Si–Y–O–N glass (32.8 at.% Si, 2.9 at.% Y, 53.4 at.% O and 10.9 at.% N) | ML-DFT-r2SCAN (remark: a learned potential made the glass) | formation energy: -2.6 eV/atom
amorphous Sb92Mg8 oxide | ML-DFT-r2SCAN (remark: a learned potential made the glass) | formation energy: -1.9 eV/atom
Si–Ti–O glass (21.7 at.% Si, 11.7 at.% Ti and 66.7 at.% O) | ML-DFT-r2SCAN (remark: a learned potential made the glass) | formation energy: -2.9 eV/atom
Mg–Si–Ta–Ti–O glass (16.5 at.% Mg, 9 at.% Si, 7.5 at.% Ta, 4.5 at.% Ti and 62.4 at.% O) | ML-DFT-r2SCAN (remark: a learned potential made the glass) | formation energy: -3.0 eV/atom
GeAsSbTe glass (atomic ratio Ge:As:Sb:Te = 31:9:19:41) | ML-r2SCAN+D3 (remark: a learned potential made the glass) | formation energy: 0.1 eV/atom
Si–Sr–Al–O–N glass (25.6 at.% Si, 7.7 at.% Sr, 7.3 at.% Al, 38 at.% O and 21.4 at.% N) | ML-DFT-r2SCAN (remark: a learned potential made the glass) | formation energy: -2.3 eV/atom
GeSiAsTe glass (atomic ratio Ge:Si:As:Te = 17:18:7:58) | ML-r2SCAN+D3 (remark: a learned potential made the glass) | formation energy: 0.1 eV/atom
amorphous Ge61Ta30Y9 oxide | ML-DFT-r2SCAN (remark: a learned potential made the glass) | formation energy: -2.5 eV/atom
Si–Ta–O–N glass (20.1 at.% Si, 14 at.% Ta, 47.5 at.% O and 18.5 at.% N) | ML-DFT-r2SCAN (remark: a learned potential made the glass) | formation energy: -2.3 eV/atom
amorphous As29Ge29Se17S25 | ML-r2SCAN+D3 (remark: a learned potential made the glass) | formation energy: -0.1 eV/atom
amorphous Si65Y35 oxynitride with 39% N | ML-DFT-r2SCAN (remark: a learned potential made the glass) | formation energy: -2.5 eV/atom
GeSiTe glass (atomic ratio Ge:Si:Te = 41:27:32) | ML-r2SCAN+D3 (remark: a learned potential made the glass) | formation energy: 0.0 eV/atom
SiTe glass (atomic ratio Si:Te = 53:47) | ML-r2SCAN+D3 (remark: a learned potential made the glass) | formation energy: 0.0 eV/atom
AsSbSe glass (atomic ratio As:Sb:Se = 21:22:57) | ML-r2SCAN+D3 (remark: a learned potential made the glass) | formation energy: -0.1 eV/atom
GeAsSe glass (atomic ratio Ge:As:Se = 13:35:52) | ML-r2SCAN+D3 (remark: a learned potential made the glass) | formation energy: -0.1 eV/atom
GaGeAsTe glass (atomic ratio Ga:Ge:As:Te = 26:20:20:34) | ML-r2SCAN+D3 (remark: a learned potential made the glass) | formation energy: -0.1 eV/atom
Si–La–O glass (31.4 at.% Si, 2.4 at.% La and 66.3 at.% O) | ML-DFT-r2SCAN (remark: a learned potential made the glass) | formation energy: -3.0 eV/atom
Si–Hf–La–O–N glass (29.4 at.% Si, 5 at.% Hf, 1.4 at.% La, 50.7 at.% O and 13.5 at.% N) | ML-DFT-r2SCAN (remark: a learned potential made the glass) | formation energy: -2.5 eV/atom
GeSiAs glass (atomic ratio Ge:Si:As = 18:53:29) | ML-r2SCAN+D3 (remark: a learned potential made the glass) | formation energy: -0.3 eV/atom
GeSiO glass (atomic ratio Ge:Si:O = 15:66:19) | ML-r2SCAN+D3 (remark: a learned potential made the glass) | formation energy: -0.7 eV/atom
GaGeSiTeSe glass (atomic ratio Ga:Ge:Si:Te:Se = 25:23:9:4:39) | ML-r2SCAN+D3 (remark: a learned potential made the glass) | formation energy: -0.3 eV/atom
GeAsTeS glass (atomic ratio Ge:As:Te:S = 10:34:12:44) | ML-r2SCAN+D3 (remark: a learned potential made the glass) | formation energy: -0.1 eV/atom
Al–Si–O–N glass (26.7 at.% Al, 13.8 at.% Si, 43.5 at.% O and 16.1 at.% N) | ML-DFT-r2SCAN (remark: a learned potential made the glass) | formation energy: -2.5 eV/atom
SiAsSe glass (atomic ratio Si:As:Se = 6:28:66) | ML-r2SCAN+D3 (remark: a learned potential made the glass) | formation energy: -0.1 eV/atom
SbTeSeS glass (atomic ratio Sb:Te:Se:S = 13:35:45:7) | ML-r2SCAN+D3 (remark: a learned potential made the glass) | formation energy: 0.0 eV/atom
Si–Al–O–N glass (30.2 at.% Si, 8.5 at.% Al, 37.4 at.% O and 23.9 at.% N) | ML-DFT-r2SCAN (remark: a learned potential made the glass) | formation energy: -2.1 eV/atom
Si–Ti–Sc–Sr–O glass (20.1 at.% Si, 7.6 at.% Ti, 5.9 at.% Sc, 1 at.% Sr and 65.3 at.% O) | ML-DFT-r2SCAN (remark: a learned potential made the glass) | formation energy: -3.1 eV/atom
Mg–Ta–Sr–Si–O glass (22.7 at.% Mg, 10.1 at.% Ta, 4.1 at.% Sr, 3.7 at.% Si and 59.4 at.% O) | ML-DFT-r2SCAN (remark: a learned potential made the glass) | formation energy: -3.0 eV/atom
Si–Al–Sr–O glass (18.5 at.% Si, 12.1 at.% Al, 7.2 at.% Sr and 62.3 at.% O) | ML-DFT-r2SCAN (remark: a learned potential made the glass) | formation energy: -3.1 eV/atom
GeSbTeS glass (atomic ratio Ge:Sb:Te:S = 22:7:55:16) | ML-r2SCAN+D3 (remark: a learned potential made the glass) | formation energy: 0.0 eV/atom
AsSbS glass (atomic ratio As:Sb:S = 15:37:48) | ML-r2SCAN+D3 (remark: a learned potential made the glass) | formation energy: -0.1 eV/atom
La–Sr–Si–O glass (20 at.% La, 15 at.% Sr, 6.7 at.% Si and 58.3 at.% O) | ML-DFT-r2SCAN (remark: a learned potential made the glass) | formation energy: -3.3 eV/atom